Estimated by a model fitted to DFT

| crystal | space group | system | functional | result |
|---|---|---|---|---|
| monoclinic HfO2 | P21/c | nearest-neighbor pair of yttrium replacing a hafnium atom and a silicon atom occupying an oxygen site | ML-predicted HSE06 | binding energy of the +3 complex 1.31 eV |
| SiC | P63mc | migration of interstitial Ta, 4H, charge +5 | ML-HSE06 | migration enthalpy 2.29 eV |